Surrogate-model predictions

formula	symmetry	system	functional	remark	result
monoclinic HfO2	P21/c	Be at a Hf site paired with an O atom at an interstitial site	ML-HSE06	-	complex binding energy, Be_Hf(0) + O_i(0) → Be_Hf–O_i(0) 1.93 eV
zinc-blende GaAs	-	cadmium atom occupying a gallium site paired with zinc replacing a gallium atom	ML-HSE06	-	equilibrium binding energy at mid-gap -0.3 eV
bixbyite In2O3	-	nearest-neighbor pair of Sr substituting for In and substitutional P on the O sublattice	ML-estimated HSE06	-	binding energy (positive if they attract) (P_O(+1) + Sr_In(-1) → P_O–Sr_In(0)) 0.59 eV
m-ZrO2	-	nearest-neighbor pair of Mg in place of one Zr atom and C replacing a Zr atom	surrogate HSE06	shallow levels aren't counted	ε(+2/+1) referenced to the valence band edge 0.49 eV
h-BN	P63/mmc	beryllium in place of one boron atom paired with tantalum substituting for boron	ML-estimated HSE06	-	complex binding energy for total charge -1 0.48 eV
β-Ga2O3	-	Pd atom at an interstitial site in charge state +3	ML-r2SCAN	-	diffusion barrier 0.92 eV
ceria (CeO2)	Fm-3m	Ce monovacancy paired with an empty O lattice site at nearest-neighbour distance	ML-predicted HSE06	shallow levels aren't counted	transition level above valence band (0/-2) 1.3 eV
Hf0.5Zr0.5O2 in hafnia's polar orthorhombic form, with Hf and Zr in alternate (001) planes	-	F_O-Mn_i complex	ML-estimated HSE06	-	energy gain upon F_O(+1) + Mn_i(+4) → F_O–Mn_i(+5) -0.55 eV
rock-salt MgO	-	single Ga atom replacing Mg next to Sb on the Mg sublattice	surrogate HSE06	-	binding energy of the pair in charge state +2 -0.22 eV
rutile TiO2	-	Pd atom at an interstitial site in charge state 0	estimated HSE06	-	migration enthalpy 0.64 eV
diamond-cubic Ge	Fd-3m	nearest-neighbor pair of O substituting for Ge and a Cl_Ge substitution	ML-HSE06	shallow levels aren't counted	transition level above valence band (0/-1) 0.65 eV
wurtzite AlN	-	vacancy-assisted Te on N sites (with V_N) in the +2 charge state	ML-r2SCAN	-	migration barrier 4.83 eV
diamond (C)	-	N on C's site next to interstitial Co	surrogate HSE06	shallow levels aren't counted	location of ε(+2/+1) above the valence band edge 1.04 eV
bulk 2H-MoS2	-	titanium substituting for molybdenum next to titanium in place of one molybdenum atom	ML-estimated HSE06	shallow levels aren't counted	ε(-1/-2) − E_V 0.51 eV
ZB InP	-	nearest-neighbour pair of an empty In lattice site and the Fe_In substitutional defect	ML-predicted HSE06	-	binding energy evaluated at the conduction band's bottom -0.59 eV
2H-WS2	-	single Cu interstitial paired with one Sc atom in place of a host W atom at nearest-neighbour distance	ML-HSE06	shallow levels aren't counted	location of ε(0/-1) above the valence band edge 0.19 eV